formula; space group; method; birefringence at 589 nm
Ca2BiNbO6; P21/c; ML-r2SCAN shifted to the HSE06 gap; 0.05